BaCu2Si2O7 in C2/c, (001) surface, from the bulk band edges | ML-r²SCAN+U | E_vac − E_VBM 5.72 eV
C2H8NCl in P2_1/m | ML-r²SCAN+rVV10 | electron effective mass m* 0.84 mₑ
Hg0.5Zn0.5Se/In0.0625Al0.9375As0.5625Sb0.4375 on In0.375Al0.625As(001) | ML-HSE06+SOC (remark: this method failed a lab check) | VBO (Hg0.5Zn0.5Se − In0.0625Al0.9375As0.5625Sb0.4375) -0.55 eV
Y2SiO5(001) with a CuAu(101) overlayer | ML-r²SCAN+rVV10 with HSE06 band edges | Schottky barrier Φn 3.71 eV
(Ta2O5)0.477(TiO2)0.438(Nb2O5)0.086 glass | ML-r²SCAN+rVV10 (remark: a learned potential made the glass) | mass density ρm 6.37 g/cc
4H-SiC(000-1) with a V3Si overlayer | ML-r²SCAN | areal energy density of the interface 1.97 J/m²
junction between In0.375Ga0.625As and AlSb on GaAs(110) | ML-HSE06+SOC (remark: this method failed a lab check) | CBO (AlSb − In0.375Ga0.625As) 0.10 eV
amorphous Si0.8Al0.2O0.76N0.76 on monolayer WSe2 | ML-r²SCAN with hybrid band edges (remark: a learned potential made the glass; this method failed a lab check) | CBO (Si0.8Al0.2O0.76N0.76 − WSe2) 1.61 eV